Provenance: each value below was estimated by a machine-learned model emulating the named method, and none was calculated or measured. Some random noise has been added.

We consider the Cl$_{\mathrm{C}}$–Sc$_{\mathrm{C}}$ center in diamond (carbon), for which the ML-estimated HSE06 binding energy (positive if they attract) (between neutral defects) is 7.0 eV.
In ML-estimated HSE06, the pair binding energy (positive means attraction) for neutral pair from neutral constituents associated with Ru on Ga's site next to Te on Sb's site in zinc-blende GaSb (F-43m) is 0.62 eV.
The ML-estimated HSE06 prediction for the binding energy (positive if they attract) (between neutral defects) of a complex of a substitutional Cu impurity at the Zn site and a Zr interstitial defect in cubic ZnS is about 4.3 eV.
We consider hydrogen on the selenium site paired with scandium on the tungsten site in 2H-tungsten(IV) selenide, for which the ML-estimated HSE06 binding energy (positive if they attract) (between neutral defects) is 1.22 eV.
Within ML-estimated HSE06, the defect-pair binding energy (all species neutral, positive for attraction) for Hf on the W sublattice adjacent to Al at a site normally held by W in monolayer WSe2 comes to 0.9 eV.
The ML-estimated HSE06 functional places the binding energy (positive if they attract) (between neutral defects) for the cobalt interstitial complexed with an aluminum substitutional on magnesium in MgO at about 1.91 eV.
As for the Pd-Co pair (Pd_i–Co_i) in zinc blende gallium monoarsenide, the binding energy Eb for neutral pair from neutral constituents (isolated defects minus complex) with ML-estimated HSE06 comes out at 0.8 eV.
Our ML-estimated HSE06 estimate of the binding energy (positive if they attract) (between neutral defects) for Cl at an interstitial site adjacent to Zr at an interstitial site (Clᵢ–Zrᵢ) in wurtzite zinc(II) oxide (#186) is 4.37 eV.
The binding energy (positive if they attract) (between neutral defects) that ML-estimated HSE06 assigns to the complex formed by a P substitutional on N and a vanadium substitutional on N in sinoite (Si2N2O) is about 1.4 eV.
The ML-estimated HSE06 functional places the binding energy (positive if they attract) (between neutral defects) for Ca on In's site next to interstitial Fe in bixbyite In2O3 (Ia-3) at 3.22 eV.
We consider the nearest-neighbour pair of the Se vacancy and a single Zr adatom in monolayer MoSe2, for which the ML-estimated HSE06 binding energy (separated minus paired, all defects neutral) is 2.9 eV.
ML-estimated HSE06 predicts the complex binding energy (sum of the two neutral formation energies minus that of the neutral pair) for a defect pair in monolayer WSe2 with Zn on the W sublattice next to an added Na atom on top of the layer to be 2.03 eV.
The predicted binding energy E_b (neutral defects, energy cost of separating the pair) for a defect pair of a Zn self-interstitial and a S monovacancy (Zn_i–V_S) in cubic zinc monosulfide, using ML-estimated HSE06, is 3.03 eV.
According to ML-estimated HSE06, the binding energy (positive if they attract) (between neutral defects) for interstitial Ag next to interstitial Na in alpha-SnO (P4/nmm) equals 0.95 eV.
Next is the O–Pd complex (O_i–Pd_La) in A-lanthanum(III) oxide, where ML-estimated HSE06 puts the binding energy of the complex for neutral defects (positive = bound) at 0.1 eV.
